Surrogate-model predictions

Q: What does ML-estimated HSE06 give for a magnesium atom occupying a gallium site next to an extra, interstitial sodium atom in beta-Ga2O3 in C2/m?
A: The binding energy for E_F pinned at the host's own trapped hole's level is 0.12 eV.

Task: estimate the ML-estimated HSE06 result for a nearest-neighbor pair of a Nb_Si substitution and C at a Si site in 4H-SiC.
Answer: E_B (neutral) 0.37 eV

Task: estimate the ML-HSE06 result for one Re atom in place of a host Hf atom as a nearest neighbour of substitutional Li on the Hf site in monoclinic HfO2.
Answer: complex binding energy for total charge -3 0.21 eV

Task: estimate the surrogate HSE06 result for a nearest-neighbor pair of palladium at a silicon site and indium replacing a silicon atom in Si-I.
Answer: neutral complex dissociation energy 1.21 eV

Task: estimate the ML-HSE06 result for the As_O-V_O pair in θ-Al2O3.
Answer: binding energy (Fermi level at the valence band's top) -2.01 eV